Surrogate-model predictions

ML-estimated HSE06 hybrid DFT gives As on O's site next to N on O's site in monoclinic HfO2 (P21/c) a binding energy E$_b$ (positive means attraction) for (As$_\text{O}$–N$_\text{O}$)$^{0}$ formed from As$_\text{O}^{+1}$ + N$_\text{O}^{-1}$ of 1.39 eV.

ML-HSE06 hybrid DFT gives Re on the In site adjacent to Y on the Ga site (ReIn–YGa) in IGZO (InGaZnO$_4$) (P2/m) (ordered mixed crystal) a binding energy E$_b$ (positive means attraction) for neutral defects of 0.18 eV.

surrogate HSE06 hybrid DFT gives Ge on Al's site next to Li on Al's site in alpha-Al2O3 (R-3c) a binding energy E$_b$ (positive means attraction) for (Ge$_\text{Al}$–Li$_\text{Al}$)$^{-1}$ formed from Ge$_\text{Al}^{+1}$ + Li$_\text{Al}^{-2}$ of 1.18 eV.

ML-estimated HSE06 hybrid DFT gives Al on the Zn site adjacent to C on the O site (AlZn–CO) in zinc oxide (ZnO) a binding energy E$_b$ (positive means attraction) for (Al$_\text{Zn}$–C$_\text{O}$)$^{+3}$ formed from Al$_\text{Zn}^{+1}$ + C$_\text{O}^{+2}$ of -1.17 eV.